Learned estimates of DFT results for known or invented materials

crystal	method	remark	W$_{sep}$ [J/m²]
Fm$\bar{3}$m YP(100)/Pm$\bar{3}$m LaSn$_{3}$(100) junction, coincidence cell 4	ML-r2SCAN+rVV10	this method failed a lab check	1.21